formula	space group	method	result
orthorhombic Cr3BSb4Se10S3	#46	ML-r2SCAN+rVV10 and r2SCAN	largest effective transverse piezoelectric coefficient of a clamped film 0.30 C/m²
monoclinic NiPdZr2	#11	ML-r2SCAN	small-sphere absorption in water over the 700–1350 nm range 5.0 μm²/μm³
rhombohedral PbTl3K3Br8	#166	ML-r2SCAN+U+rVV10 shifted to the HSE06 gap	ordinary index n_o at 589 nm (E ⊥ c) 1.9
orthorhombic Er2TeS2	#71	ML-r2SCAN+rVV10	volume per atom 29 Å³ per atom